Machine-learning estimates, not calculations

- Pd(111) on a LiF(110) (rock salt type) substrate: surrogate r2SCAN+rVV10 (remark: this method failed a lab check: a work of adhesion's change between two substrates) interfacial cleavage energy 0.66 J/m²
- film of monoclinic MoO2(010) on orthorhombic YSi(010): surrogate r2SCAN+rVV10 work of separation (WoS) 2.06 J/m²